| formula | symmetry | system | theory | result |
|---|---|---|---|---|
| Fd-3m ZnGa2O4(110) on Fm-3m KBr(110), fit 3 | - | - | ML-r2SCAN+rVV10 with HSE06 band edges | valence offset (film less substrate) -0.51 eV |
| tetragonal Li₆CaCl₈ | #111 | temperature: 300 | ML-DFT-r2SCAN | mean lattice thermal conductivity with one isotope of each element at 300 K by the Boltzmann equation in r2SCAN 2.33 W/(m K) |